Values estimated by a neural network (not simulated directly).

ML-r2SCAN on a learned potential's paths predicts that migration of the Ta vacancy in TaFe2Pt8 (space group C2/m) (path: the easiest) has an activation energy for migration of 2.58 eV.

ML-HSE06 on a learned potential's paths gives migration of the Y vacancy in YAlO3 (space group Pm-3m) (ion charge: 3, path: the easiest) an activation energy for migration of 3.56 eV.

ML-HSE06 on a learned potential's paths gives migration of the Be vacancy in BeSiSb2 (space group Pna2_1) (ion charge: 2, path: the easiest) an activation energy for migration of 1.77 eV.

ML-r2SCAN on a learned potential's paths predicts that migration of the Tm vacancy in La3Tm2Cu2S (space group Pnma) (path: the easiest) has an activation energy for migration of 1.19 eV.

ML-HSE06 on a learned potential's paths gives migration of the Zn vacancy in NdZnB5O10 (space group P2_1/c) (ion charge: 2, path: the easiest) an activation energy for migration of 1.73 eV.

ML-r2SCAN on a learned potential's paths predicts that migration of the Mn vacancy in Y4MnS7 (space group Cm) (ion charge: 2, path: the easiest) has an activation energy for migration of 1.12 eV.

ML-HSE06 on a learned potential's paths gives migration of the Br vacancy in ZnAs2Br2 (space group R-3m) (ion charge: -1, path: the easiest) an activation energy for migration of 0.90 eV.

ML-HSE06 on a learned potential's paths gives O migration by the vacancy mechanism in Ta6Pb2Se4O25 (space group C2/c) (charge: -2, path: the easiest) an activation energy for migration of 0.91 eV.

ML-r2SCAN on a learned potential's paths predicts that migration of the Pd vacancy in ZrPd3 (space group P6_3/mmc) (path: the easiest) has an activation energy for migration of 1.55 eV.

ML-r2SCAN on a learned potential's paths gives migration of the Nb vacancy in HfTa8Nb2 (space group P3) (path: the easiest) an activation energy for migration of 1.41 eV.

ML-HSE06 on a learned potential's paths gives S migration by the interstitial mechanism in S2Sn2AsP3 (space group C2) (charge: 2, path: the easiest) an activation energy for migration of 0.66 eV.

ML-HSE06 on a learned potential's paths predicts that I_{i} diffusion in PbI2 (space group Pnma) (ion charge: -1, path: the easiest) has an activation energy for migration of 0.20 eV.

ML-HSE06 on a learned potential's paths gives Cu_{i} diffusion in Cu3In3Ta2S8 (space group C2) (ion charge: 3, path: the easiest) an activation energy for migration of 0.34 eV.

ML-r2SCAN on a learned potential's paths predicts that migration of the O vacancy in CsNb7O9 (space group P4/mmm) (path: the easiest) has an activation energy for migration of 2.21 eV.

ML-r2SCAN on a learned potential's paths gives migration of the N vacancy in LiYN8 (space group R-3m) (path: the easiest) an activation energy for migration of 0.52 eV.

ML-r2SCAN on a learned potential's paths predicts that migration of the Pb vacancy in Ta5BPb5O19 (space group P-3c1) (ion charge: 2, path: the easiest) has an activation energy for migration of 2.39 eV.

ML-r2SCAN on a learned potential's paths gives Sr_{i} diffusion in Sr5NbN5 (space group Pbcm) (ion charge: 2, path: the easiest) an activation energy for migration of 0.35 eV.

ML-HSE06 on a learned potential's paths predicts that Se_{i} diffusion in Mg2ZnTeSe2 (space group Cmc2_1) (path: the easiest) has an activation energy for migration of 0.47 eV.

ML-r2SCAN on a learned potential's paths gives migration of the Ga vacancy in Ba7Ga6C36 (space group P-62m) (path: the easiest) an activation energy for migration of 1.30 eV.

ML-HSE06 on a learned potential's paths gives migration of the Sr vacancy in SrGa2O(BO3)2 (space group R-3c) (ion charge: 2, path: the easiest) an activation energy for migration of 3.11 eV.

ML-r2SCAN on a learned potential's paths gives migration of the Cu vacancy in Cu3Sb (space group P6_3/mmc) (path: the easiest) an activation energy for migration of 0.40 eV.

ML-r2SCAN on a learned potential's paths gives Cu_{i} diffusion in CuGa2O4 (space group Imma) (ion charge: 2, path: the easiest) an activation energy for migration of 0.22 eV.

ML-r2SCAN on a learned potential's paths gives Ba migration by the interstitial mechanism in BaTa2O6 (space group Pbam) (charge: 2, path: the easiest) an activation energy for migration of 3.31 eV.

ML-HSE06 on a learned potential's paths gives N_{i} diffusion in Sc3AlN4 (space group Cmc2_1) (path: the easiest) an activation energy for migration of 1.44 eV.